ML-r2SCAN meta-GGA gives HoMo3B7 in Pnma an isochoric specific heat at 298 K of 0.345 J/(g K).

ML-r2SCAN+rVV10 gives Ba3In2Se6 in C2/m an isochoric specific heat at 298 K of 0.239 J/(g K).